Estimated by a model fitted to DFT

* I4_1/amd Sn(110) grown on P4_2/mnm TaO2(100): ML-predicted r²SCAN+rVV10 work of separation per unit area 0.7 J m-2
* P6/mmm HfB2(10-11) grown on P6/mmm YB2(10-11): ML-predicted r²SCAN+rVV10 work of separation per unit area 2.76 J m-2
* Pnma AlO2H(100) grown on P-3m1 BaMg2Bi2(0001): ML-predicted r²SCAN+rVV10 work of separation per unit area 0.77 J m-2
* scheelite-type SrMoO4(001) with a V(110) overlayer: ML-predicted r²SCAN+rVV10 (remark: this method failed a lab check: a work of adhesion's change between two substrates) interface separation energy 2.7 J m-2
* Cmcm BaZnOS(011) grown on R-3 ZnSnF6(01-12): ML-predicted r²SCAN+rVV10 work of separation per unit area 0.47 J m-2
* P63/mmc NbSe2(0001) on Pnma HfSi(001): ML-predicted r²SCAN+rVV10 work of separation per unit area 1.28 J m-2
* Fm-3m TiN(100) grown on Fm-3m ScSe(100): ML-predicted r²SCAN+rVV10 work of separation per unit area 0.85 J m-2
* P6_3/mmc PtSn(10-11) grown on Fmmm Cs2P3(001): ML-predicted r²SCAN+rVV10 (remark: this method failed a lab check: work of separation) work of separation per unit area 0.53 J m-2
* Cmcm ZrTe5(010) on R-3m Th3N4(0001): ML-predicted r²SCAN+rVV10 (remark: this method failed a lab check: work of separation) work of separation per unit area 0.46 J m-2
* Cmcm NbB(001) grown on Pnma TiSi(110): ML-predicted r²SCAN+rVV10 work of separation per unit area 3.64 J m-2
* P6_3/mmc Ti(10-10) grown on Im-3m Mo(110): ML-predicted r²SCAN+rVV10 work of separation per unit area 5.57 J m-2
* F-43m ScNiSb(110) grown on P-4m2 CdZnTe2(001) [zincblende (100)]: ML-predicted r²SCAN+rVV10 work of separation per unit area 1.05 J m-2
* P6/mmm LaZn5(10-10) on Pmn21 AgCd2GaS4(100): ML-predicted r²SCAN+rVV10 (remark: this method failed a lab check: work of separation) work of separation per unit area 1.56 J m-2
* P63/mmc Be(0001) on P41212 SiO2(101): ML-predicted r²SCAN+rVV10 (remark: this method failed a lab check: work of separation) work of separation per unit area 2.19 J m-2
* P6_3/mmc Mg(0001) grown on Pca2_1 Bi2MoO6(120): ML-predicted r²SCAN+rVV10 (remark: this method failed a lab check: work of separation) work of separation per unit area 2.03 J m-2
* MnP-type NiSi(011) with a Ba(110) overlayer: ML-predicted r²SCAN+rVV10 (remark: this method has passed no lab check, and failed one on pairs that react) interface separation energy 2.28 J m-2
* Pm-3m TaIr3(110) grown on Im-3m Mo(111): ML-predicted r²SCAN+rVV10 work of separation per unit area 5.96 J m-2
* Ti-terminated 211 MAX-type Ti2SnC(0001) with a Co(0001) overlayer: ML-predicted r²SCAN+rVV10 (remark: this method has passed no lab check, and failed one on pairs that react) interface separation energy 4.88 J m-2
* Pm-3m SrTl(111) grown on Pca2_1 HfO2(210): ML-predicted r²SCAN+rVV10 (remark: this method failed a lab check: work of separation) work of separation per unit area 1.38 J m-2
* Fd-3m NdPt2(111) grown on Fddd RuGa2(001): ML-predicted r²SCAN+rVV10 (remark: this method failed a lab check: work of separation) work of separation per unit area 3.16 J m-2
* R-3m LiPb(10-11) on Cmc21 Bi2SiO5(100): ML-predicted r²SCAN+rVV10 (remark: this method failed a lab check: work of separation) work of separation per unit area 1.74 J m-2
* Fm-3m Pt(110) on R-3m NaScO2(0001): ML-predicted r²SCAN+rVV10 (remark: this method failed a lab check: work of separation) work of separation per unit area 0.87 J m-2
* I4/mmm TiAl3(112) grown on P-6m2 MoC(11-20): ML-predicted r²SCAN+rVV10 work of separation per unit area 4.26 J m-2
* P21/c La2Si2O7(001) on Fm-3m GeTe(100): ML-predicted r²SCAN+rVV10 work of separation per unit area 0.44 J m-2